Predictions of a model fitted to DFT for possibly hypothetical materials (not first-principles results)

crystal & symmetry & case & method & formation energy E$_f$ [eV] \\
\hline
Mn$_2$CrGa & P4/mmm & neutral Ga vacancy, Ga-rich & ML-r²SCAN & 2.0 \\
La$_2$CrRh$_3$Ni$_4$ & P$\bar{4}$m2 & neutral Ni vacancy, Ni-rich & ML-r²SCAN & 0.8 \\